Rough figures, taken from calculations and perturbed at random

CuAu-I ordered InGaAs2 (space group P-4m2), C on As's site next to C on As's site, an ordered alloy | approximate hybrid DFT (HSE06) (remark: the host may rearrange around C_As–C_As(0)) | binding energy of the complex for neutral pair from neutral constituents (positive = bound): 0.98 eV
wurtzite GaN (space group P63mc), B on Ga's site next to Be on Ga's site | approximate hybrid DFT (HSE06) | binding energy of the complex for neutral pair from neutral constituents (positive = bound): 1.08 eV
β-Ga2O3 (space group C2/m), C on O's site next to In on Ga's site | approximate hybrid DFT (HSE06) | binding energy of the complex for neutral pair from neutral constituents (positive = bound): -0.26 eV
zinc-blende GaAs (space group F-43m), Se on As's site next to Si on Ga's site | approximate hybrid DFT (HSE06) | binding energy of the complex for Se<sub>As</sub><sup>•</sup> + Si<sub>Ga</sub><sup>•</sup> -> (Se<sub>As</sub>-Si<sub>Ga</sub>)<sup>••</sup> (positive = bound): -0.37 eV
tungstenite (WS<sub>2</sub>) (space group P6<sub>3</sub>/mmc), complex of C on the S site and Mo on the W site | approximate hybrid DFT (HSE06) | binding energy of the complex for Fermi level at the valence band maximum (positive = bound): 0.11 eV
ordered Hf<sub>0.5</sub>Zr<sub>0.5</sub>O<sub>2</sub> (space group Pc), complex of C on the O site and C on the O site, compositionally ordered alloy | approximate hybrid DFT (HSE06) (remark: the host may rearrange around C_O–C_O(+6); C_O–C_O(+6) may not be converged; a level of C_O–C_O may be missing) | binding energy of the complex for C<sub>O</sub><sup>•••</sup> + C<sub>O</sub><sup>•••</sup> -> (C<sub>O</sub>-C<sub>O</sub>)<sup>••••••</sup> (positive = bound): 2.28 eV
Ge, complex of a substitutional Sn impurity and a substitutional Sn impurity | approximate hybrid DFT (HSE06) | binding energy of the complex for Fermi level at the conduction band minimum (positive = bound): 0.04 eV
alpha-quartz SiO2 (space group P3221), C on Si's site next to interstitial F | approximate hybrid DFT (HSE06) (remark: C_Si–F_i can rearrange into a lower defect; F_i can rearrange into a lower defect) | binding energy of the complex for C<sub>Si</sub><sup>×</sup> + F<sub>i</sub>′ + e⁻ -> (C<sub>Si</sub>-F<sub>i</sub>)′′ (positive = bound): -0.53 eV
baddeleyite-type HfO<sub>2</sub>, complex of Ti on the Hf site and an O monovacancy | approximate hybrid DFT (HSE06) | binding energy of the complex for neutral pair from neutral constituents (positive = bound): 0.81 eV
rhombohedral LaAlO<sub>3</sub> (space group R-3c), complex of F on the O site and a La monovacancy | approximate hybrid DFT (HSE06) | binding energy of the complex for F<sub>O</sub><sup>•</sup> + V<sub>La</sub>′′ -> (F<sub>O</sub>-V<sub>La</sub>)′ (positive = bound): 0.62 eV
zinc-blende CdTe (space group F-43m), vacancy of Cd next to interstitial H | approximate hybrid DFT (HSE06) | binding energy of the complex for V<sub>Cd</sub><sup>×</sup> + H<sub>i</sub><sup>•</sup> -> (V<sub>Cd</sub>-H<sub>i</sub>)<sup>•</sup> (positive = bound): 1.07 eV
4H-SiC (space group P6<sub>3</sub>mc), complex of Al on the Si site and Be on the Si site | approximate hybrid DFT (HSE06) | binding energy of the complex for neutral pair from neutral constituents (positive = bound): 0.38 eV
In1 P1, complex of Mg on the In site and N on the P site | approximate hybrid DFT (HSE06) | binding energy of the complex for Mg<sub>In</sub>′ + N<sub>P</sub><sup>×</sup> -> (Mg<sub>In</sub>-N<sub>P</sub>)′ (positive = bound): 0.34 eV
cubic BAs (space group F-43m), complex of a B monovacancy and interstitial H | approximate hybrid DFT (HSE06) | binding energy of the complex for V<sub>B</sub><sup>×</sup> + H<sub>i</sub><sup>×</sup> -> (V<sub>B</sub>-H<sub>i</sub>)<sup>×</sup> (positive = bound): 2.22 eV
wurtzite ZnO (space group P63mc), S on O's site next to interstitial Li | approximate hybrid DFT (HSE06) | binding energy of the complex for Fermi level at the conduction band minimum (positive = bound): 0.46 eV
monoclinic ZrO2 (space group P21/c), Ge on Zr's site next to a vacancy of Zr | approximate hybrid DFT (HSE06) (remark: the host may rearrange around Ge_Zr–v_Zr(0); the host may rearrange around v_Zr(0); v_Zr can rearrange into a lower defect) | binding energy of the complex for neutral pair from neutral constituents (positive = bound): 0.77 eV
hexagonal BN, complex of Al on the B site and B on the N site | approximate hybrid DFT (HSE06) (remark: B_N(+1) may not be converged) | binding energy of the complex for Al<sub>B</sub><sup>×</sup> + B<sub>N</sub><sup>•</sup> + h⁺ -> (Al<sub>B</sub>-B<sub>N</sub>)<sup>••</sup> (positive = bound): 2.67 eV
Ga1 Sb1, complex of Te on the Sb site and a Ga monovacancy | approximate hybrid DFT (HSE06) | binding energy of the complex for Te<sub>Sb</sub><sup>•</sup> + V<sub>Ga</sub>′ -> (Te<sub>Sb</sub>-V<sub>Ga</sub>)<sup>×</sup> (positive = bound): 0.84 eV
quartz-type GeO<sub>2</sub>, complex of Si on the Ge site and a Ge monovacancy | approximate hybrid DFT (HSE06) (remark: the host may rearrange around Si_Ge–v_Ge(-2); Si_Ge–v_Ge can rearrange into a lower defect; v_Ge can rearrange into a lower defect) | binding energy of the complex for Si<sub>Ge</sub><sup>×</sup> + V<sub>Ge</sub>′′ -> (Si<sub>Ge</sub>-V<sub>Ge</sub>)′′ (positive = bound): 0.12 eV
diamond cubic Si (space group Fd-3m), C on Si's site next to interstitial Cl | approximate hybrid DFT (HSE06) | binding energy of the complex for C<sub>Si</sub><sup>×</sup> + Cl<sub>i</sub><sup>×</sup> + e⁻ -> (C<sub>Si</sub>-Cl<sub>i</sub>)′ (positive = bound): 0.67 eV
zinc-blende ZnSe (space group F-43m), vacancy of Se next to interstitial H | approximate hybrid DFT (HSE06) | binding energy of the complex for V<sub>Se</sub><sup>×</sup> + H<sub>i</sub><sup>•</sup> -> (V<sub>Se</sub>-H<sub>i</sub>)<sup>•</sup> (positive = bound): 2.14 eV
alpha-Al<sub>2</sub>O<sub>3</sub>, complex of La on the Al site and Y on the Al site | approximate hybrid DFT (HSE06) | binding energy of the complex for La<sub>Al</sub><sup>•</sup> + Y<sub>Al</sub><sup>•</sup> -> (La<sub>Al</sub>-Y<sub>Al</sub>)<sup>••</sup> (positive = bound): 0.41 eV
beta-Si3N4 (space group P63/m), Mg on Si's site next to interstitial O | approximate hybrid DFT (HSE06) (remark: Mg_Si–O_i can rearrange into a lower defect) | binding energy of the complex for Mg<sub>Si</sub>′ + O<sub>i</sub><sup>×</sup> -> (Mg<sub>Si</sub>-O<sub>i</sub>)′ (positive = bound): 1.25 eV
Mg1 O1, complex of B on the Mg site and interstitial H | approximate hybrid DFT (HSE06) | binding energy of the complex for B<sub>Mg</sub><sup>•</sup> + H<sub>i</sub><sup>•</sup> -> (B<sub>Mg</sub>-H<sub>i</sub>)<sup>••</sup> (positive = bound): 1.4 eV